Surrogate-model predictions

| Compound | Space group | System | Theory | Remark | Result |
|---|---|---|---|---|---|
| h-BN | - | single Sr atom replacing B adjacent to a single Be atom replacing B | ML-HSE06 | shallow levels aren't counted | transition level above valence band (0/-1) 2.44 eV |
| diamond cubic Si | Fd-3m | interstitial Cr next to interstitial H | ML-HSE06 | shallow levels aren't counted | energy of the +1/0 transition above the valence band top 0.24 eV |
| zinc-blende GaP | F-43m | nearest-neighbor pair of a vacant P site and Mg substituting for Ga | surrogate HSE06 | shallow levels aren't counted | thermodynamic +2/0 level above the valence band 0.34 eV |
| diamond | - | nearest-neighbour configuration of Cl at a site normally held by C and a single B atom replacing C | ML-predicted HSE06 | shallow levels aren't counted | position of the +1/0 level above the VBM 3.35 eV |
| θ-Al2O3 | - | As atom occupying an O site paired with Fe replacing an Al atom | surrogate HSE06 | shallow levels aren't counted | transition level above valence band (-1/-2) 5 eV |
| wurtzite AlN | - | Ti_Al-H_i complex | ML-estimated HSE06 | shallow levels aren't counted | 0/-1 charge-state transition energy above the VBM 4.36 eV |
| monoclinic ZrO2 | - | W replacing a Zr atom beside substitutional Hf on the Zr sublattice | ML-HSE06 | shallow levels aren't counted | 0/-1 level relative to the VBM 4.83 eV |
| α-quartz SiO2 | - | Ca_Si substitutional defect and one As atom in place of a host O atom side by side | ML-predicted HSE06 | shallow levels aren't counted | E(+1/0) − E_VBM 3.31 eV |
| ZnO | - | substitutional S on the O site next to a vanadium interstitial defect | ML-estimated hybrid DFT (HSE06) | shallow levels aren't counted | transition level above valence band (+2/+1) 1.91 eV |
| rock-salt MgO | - | Ga on Mg's site next to Ge on Mg's site | surrogate HSE06 | shallow levels aren't counted | -1/-2 level, VBM-referenced 6.23 eV |
| 4H-SiC | - | Au on Si's site next to N on C's site | ML-estimated HSE06 | shallow levels aren't counted | (+1/0) level measured from the valence band maximum 0.24 eV |
| monoclinic HfO2 | - | first-neighbour pair formed by P substituting for Hf and one Ta atom in place of a host Hf atom | ML-estimated HSE06 | shallow levels aren't counted | -3/-4 thermodynamic level (from VBM) 5.6 eV |
| InGaZnO4 | P2/m | first-neighbour pair formed by the Mn-on-In substitution and Fe on the Ga sublattice, an ordered alloy | estimated HSE06 | shallow levels aren't counted | E(+2/+1) − E_VBM 0.14 eV |
| wurtzite GaN | P63mc | Re_Ga-Sb_Ga complex | surrogate HSE06 | shallow levels aren't counted | energy of the +4/+3 transition above the valence band top 0.74 eV |
| cubic BAs | F-43m | P at a site normally held by B adjacent to the W-on-B substitution | surrogate HSE06 | shallow levels aren't counted | transition level for +1/0 relative to the VBM 1.39 eV |
| rhombohedral LaAlO3 | R-3c | N_i interstitial beside a Re_Al substitution | surrogate HSE06 | shallow levels aren't counted | thermodynamic charge transition level (+5/+3) from the valence band 1.45 eV |
| rutile GeO2 | P42/mnm | nearest-neighbor pair of a Sr atom occupying a Ge site and substitutional Sc on the Ge sublattice | ML-HSE06 | shallow levels aren't counted | transition level above valence band (-2/-3) 2.03 eV |
| bixbyite Y2O3 | - | nearest-neighbour pair of the Nb-on-Y substitution and an interstitial K atom | ML-estimated HSE06 | shallow levels aren't counted | transition level for +2/+1 relative to the VBM 3.83 eV |
| ceria (CeO2) | Fm-3m | nearest-neighbor pair of a N atom occupying an O site and Cu on the Ce site | ML-HSE06 | shallow levels aren't counted | energy of the +2/+1 transition above the valence band top 1.89 eV |
| cuprite Cu2O | - | Zn substituting for Cu immediately neighbouring the Be-on-Cu substitution | ML-estimated HSE06 | shallow levels aren't counted | transition level above valence band (+2/+1) 1.01 eV |
| bixbyite In2O3 | Ia-3 | interstitial F atom and Ni at an interstitial site on neighbouring sites | ML-estimated HSE06 | shallow levels aren't counted | ε(+1/0) referenced to the valence band edge 2.43 eV |
| Hf0.5Zr0.5O2 in hafnia's polar orthorhombic form, with Hf and Zr in alternate (001) planes | - | substitutional Mg on the Zr site paired with Be on the Hf sublattice at nearest-neighbour distance | estimated HSE06 | shallow levels aren't counted | 0/-1 thermodynamic level (from VBM) 1.48 eV |
| anatase (TiO2) | - | 1NN complex of a single F atom replacing O with an interstitial Cu atom | surrogate HSE06 | shallow levels aren't counted | energy of the +3/+2 transition above the valence band top 1.9 eV |
| beta-Si3N4 | - | Ge on the Si sublattice adjacent to substitutional Te on the N site | ML-estimated HSE06 | shallow levels aren't counted | -2/-3 thermodynamic level (from VBM) 5.64 eV |